Estimates, from a fitted model

For each compound: ML-estimated bulk modulus [GPa]; ML-estimated Youngs modulus [GPa]; ML-estimated volume per atom [Å³]; ML-estimated room-temperature thermal conductivity [W/(m K)]
Ba2CrReO6 (barium chromium rhenium oxide) = 160 202 13.0 3.62
CuSr2Ge3 (copper strontium germanide) = 56 90 24 7.4
Pb3S4O11 = 37.8 45.5 14.7 1.29
Fe-V-Ni compound FeVNi = 182 204 12.0 18.3
Ga(ClO3)3 = 21.6 34.5 14.5 2.15
Nd6Mg23P (space group Fm-3m) = 43.8 56 25 6.9
Ca-Fe-Bi compound Ca(FeBi3)4 = 61 62 26 1.91
Li4Zn2Ga2Fe3Si5 = 94 161 13.3 7.5
HgMn(CO3)2 = 98 80 11.3 2.50
CeGeSi = 80 120 22 12.9
K4TaS4 (potassium tantalum sulfide) = 18.7 21.8 30 1.13
Dy4Hf3O12 (dysprosium hafnium oxide) = 171 235 13.0 2.31
Rb2Eu3Zr3S10 = 44.3 59 26 1.09
Bi1.85Sb0.15Te3 = 35.6 48.2 34 1.25
Zr4BN3 = 229 382 12.5 30.6
Ga0.0015SiB0.0135C1.017 = 212 423 10.4 183